{"formula": "orthorhombic HgPdEr", "sg": "Pca21, orthorhombic", "xc": "ML-r2SCAN", "plasma frequency [eV]": 3.73}
{"formula": "Sr3ThSi3Pt8", "sg": "F-43m", "xc": "ML-r2SCAN", "plasma frequency [eV]": 2.83}
{"formula": "tetragonal SnNb4Ta3", "sg": "P4/mmm, tetragonal", "xc": "ML-r2SCAN", "plasma frequency [eV]": 4.56}
{"formula": "Sc2HfRu2", "sg": "Cmmm", "xc": "ML-r2SCAN", "plasma frequency [eV]": 4.02}